These calculated values have been blurred a little, so none is exact

With approximate HSE06 hybrid DFT, we obtain for interstitial O paired with an As-for-Si substitution in 4H-SiC a (+1/-1) level relative to the valence band maximum of 2.1 eV.
With approximate HSE06 hybrid DFT, we obtain for La on Hf's site next to Y on Hf's site in HfO2 (Pca21) a (0/-2) level relative to the valence band maximum of 1.48 eV.
Calculations on a Sn-for-Zn substitution paired with an Al-for-Zn substitution in B4 ZnO with approximate HSE06 hybrid DFT yield a (+3/+1) level relative to the valence band maximum of 2.25 eV.
With approximate HSE06 hybrid DFT, we obtain for a Mg monovacancy in rocksalt MgO a (+1/0) level relative to the valence band maximum of 0.1 eV.
Calculations on an As-for-Ge substitution paired with an Al-for-Ge substitution in tetragonal GeO2 with approximate HSE06 hybrid DFT (remark: at or just beyond a band edge in HSE06) yield a (0/-2) level relative to the valence band maximum of 3.92 eV.
Calculations on Hf on Al's site next to N on O's site in alpha-Al2O3 (R-3c) with approximate HSE06 hybrid DFT yield a (+2/+1) level relative to the valence band maximum of 1.28 eV.
With approximate HSE06 hybrid DFT, we obtain for C on O's site next to C on O's site in monoclinic ZrO2 (P21/c) (remark: a level of C_O–C_O may be missing) a (0/-2) level relative to the valence band maximum of 4.52 eV.
With approximate HSE06 hybrid DFT, we obtain for a vacancy of O next to a vacancy of Si in α-quartz SiO2 (P3221) (remark: v_O–v_Si(-2) may not be converged; v_O–v_Si(-4) may not be converged) a (-2/-4) level relative to the valence band maximum of 7.79 eV.
With approximate HSE06 hybrid DFT, we obtain for interstitial Li paired with a single vacancy in diamond cubic Si (Fd-3m) (remark: the atom fills the vacancy) a (-1/-2) level relative to the valence band maximum of 1.21 eV.
With approximate HSE06 hybrid DFT, we obtain for Y on Zr's site next to a vacancy of O in HfZrO4 (Pc) (an ordered alloy) a (+2/+1) level relative to the valence band maximum of 0.33 eV.
Calculations on a single vacancy paired with a substitutional O impurity in diamond (C) with approximate HSE06 hybrid DFT yield a (+1/0) level relative to the valence band maximum of 1.77 eV.